Estimated by a model fitted to DFT

film of LiPb(11-20) [R-3m] on Ti5Si3(10-11) [P63/mcm]; surrogate r2SCAN+rVV10; interface separation energy: 1.89 J/m^2